Crystal & Symmetry & System & Theory & Remark & Result \\
\hline
MnCuAuGa & F-43m & - & ML-r2SCAN meta-GGA & - & Drude plasma frequency 7.22 eV \\
ThPbTe & #139 & - & ML-PBEsol with spin–orbit coupling & - & bulk resistivity at room temperature 30.3 uOhm cm \\
C18H20CdP6O8 & #2 & - & ML-r2SCAN+rVV10 & - & effective hole mass 8.3 mₑ \\
LaZr2Ga4 & #15 & - & ML-r2SCAN meta-GGA & - & formation energy -0.66 eV per atom \\
amorphous Nb22Te38Ga26S14 & - & - & ML-r2SCAN with HSE06's shift & a learned potential made the glass; this method failed a lab check & estimated Tauc gap energy ET 1.27 eV \\
Co7Si3Ge & #8 & - & ML-r2SCAN meta-GGA & - & compression modulus 213 GPa \\
cubic VH2(110) on top of trigonal La2O3(01-11) & - & - & ML-r2SCAN+rVV10 with HSE06 band edges & this method failed a lab check & Ec − EF at the interface 1.73 eV \\
Fd-3m ZnGa2O4(100) on R-3m CdCN2(11-20) & - & - & ML-r2SCAN+rVV10 with HSE06 band edges & - & barrier height for holes going from ZnGa2O4 to CdCN2 -2.08 eV \\
amorphous aluminum strontium zirconium magnesium oxide (Sr/(Al+Sr+Zr+Mg) = 0.28, Zr/(Al+Sr+Zr+Mg) = 0.15, Mg/(Al+Sr+Zr+Mg) = 0.13) & - & - & an ML model of a learned potential & - & specific mass 3.80 g/cm³ \\
Pm-3m ScAl3(100) on P41212 SiO2(001) & - & - & ML-r2SCAN+rVV10 & this method failed a lab check & interfacial work of separation 2.04 J/m² \\
YbOF & #129 & O vacancy (V_O), at the allowed chemical potentials that minimize its formation energy & ML-r2SCAN with HSE06 band edges & further charges may be stable & energy of defect formation with the Fermi level at the gap centre -0.49 eV \\
Cu2FeInO5 & #36 & - & ML-r2SCAN+U & - & compression modulus 145 GPa \\
Pm-3m HoTl(110) on P4mm BaTiO3(100) & - & - & ML-r2SCAN+rVV10 & this method failed a lab check & interfacial work of separation 2.47 J/m² \\
Nb8Si11 & #187 & (11-20) slab & ML-r2SCAN meta-GGA & - & vacuum work function 4.18 eV \\
Cs3Ba2USe6 & C2/m & (110) surface & ML-r2SCAN+rVV10 & - & surface energy per unit area 0.40 J/m² \\
Cu & #194 & (10-13) slab & ML-r2SCAN+rVV10 & - & vacuum work function 4.72 eV \\
amorphous Y-W-Ta (42 at.% W and 5 at.% Ta, balance Y) & - & - & ML-r2SCAN meta-GGA & a learned potential made the glass & gravimetric density 9.01 g/cm³ \\
CeThN3H & P3m1 & temperature: 300 & ML-r2SCAN+rVV10 & - & Tr(κL)/3 of the isotopically pure material at room temperature (BTE, r2SCAN functional) 10.1 W/m-K \\
SrCaZn2Sn2 & P-3m1 & - & ML-r2SCAN meta-GGA & - & compression modulus 44.7 GPa \\
amorphous Ti19S81 & - & - & ML-r2SCAN with HSE06's shift & a learned potential made the glass; this method failed a lab check & estimated Tauc gap energy ET 1.74 eV \\
FeRh6Al3 & #11 & - & ML-r2SCAN meta-GGA & - & formation energy -0.70 eV per atom \\
Sb(0001) on Zr-terminated ZrB2(0001) & - & - & ML-r2SCAN+rVV10 & this method failed a lab check & interfacial work of separation 2.04 J/m² \\
BiOCl monolayer/Ni(111) interface & - & - & ML-r2SCAN+rVV10 with HSE06 band edges & this method failed a lab check & Ec − EF at the interface -0.33 eV \\
Ba3Ca2O5 & Cm & - & ML-HSE06 hybrid DFT & - & ion-clamped dielectric constant 3.63 \\
amorphous B-N-C (34 at.% N and 8 at.% C, balance B, ρ = 2.279 g/cm³) & - & - & ML-r2SCAN+rVV10 & a learned potential made the glass & formation energy -0.53 eV per atom \\
amorphous TiSiON (18.3 at.% Ti, 16.2 at.% Si, 58.3 at.% O and 7.2 at.% N) & - & - & ML-HSE06 hybrid DFT & a learned potential made the glass & estimated energy gap including band tails 3.45 eV \\
AlInTe3 & #36 & Te-on-In antisite defect (Te_In) & ML-r2SCAN+rVV10 with HSE06 band edges & further charges may be stable & (+1/0) CTL above the VBM 0.49 eV \\
Cd(0001) on Pt2Si(101) (ThH2 structure) & - & - & ML-r2SCAN+rVV10 & this method failed a lab check & interfacial work of separation 1.87 J/m² \\
bilayer YCI & - & - & ML-r2SCAN+rVV10 & this method failed a lab check & work of adhesion 0.238 J/m² \\
Co2Rh5Ga4Sb4 & #166 & - & ML-r2SCAN+rVV10 & - & compression modulus 146 GPa \\
MgCo & Fd-3m & - & ML-r2SCAN meta-GGA & - & bulk resistivity at room temperature 17.5 uOhm cm \\
ordered Ho3TmSi1.5Ge0.5O10 & #91 & - & ML-r2SCANh & without LO-TO splitting & highest optical phonon frequency at Γ 995 1/cm \\